Predictions of a model fitted to DFT for possibly hypothetical materials

Calculations on tetragonal HfZr2NiMn2Al3 (I-4m2) with ML-r²SCAN yield a reflectance at a wavelength of 633 nm of 54 %.